Surrogate-model predictions

surrogate r2SCAN+rVV10 gives a film of tetragonal pentavanadium trisilicide (101) on trigonal tantalum hemicarbide (0001) a work of separation of 4.9 J/m2.